Estimated by a model fitted to DFT

estimated HSE06 run on wurtzite zinc monoxide, chromium–nickel defect pair (Crᵢ–Niᵢ) (remark: shallow levels aren't counted) finished: transition level above valence band (+1/0) = 2.38 eV
surrogate HSE06 run on zinc-blende GaAs (space group F-43m), Cu on Ga's site next to Mg on Ga's site (remark: shallow levels aren't counted) finished: transition level above valence band (-1/-2) = 0.43 eV
estimated HSE06 run on bixbyite diindium trioxide, silicon–vacancy defect pair (Si_O–V_In) (remark: shallow levels aren't counted) finished: transition level above valence band (+5/+3) = 1.4 eV
ML-HSE06 run on monoclinic hafnium(IV) oxide, tungsten–tungsten defect pair (W_Hf–W_Hf) (remark: shallow levels aren't counted) finished: transition level above valence band (+3/+2) = 2.56 eV
ML-predicted HSE06 run on zinc-blende GaP (space group F-43m), Li on Ga's site next to Sr on Ga's site (remark: shallow levels aren't counted) finished: transition level above valence band (-2/-3) = 1.28 eV
estimated HSE06 run on 4H-carborundum, magnesium–scandium defect pair (Mg_Si–Sc_C) (remark: shallow levels aren't counted) finished: transition level above valence band (+2/+1) = 0.4 eV
ML-estimated HSE06 run on zinc-blende indium monophosphide, carbon–potassium defect pair (Cᵢ–Kᵢ) (remark: shallow levels aren't counted) finished: transition level above valence band (+2/+1) = 0.25 eV
ML-HSE06 run on zirconium(IV) silicate (space group I4₁/amd), indium–vacancy defect pair (In_Zr–V_Zr) (remark: shallow levels aren't counted) finished: transition level above valence band (0/-1) = 1.35 eV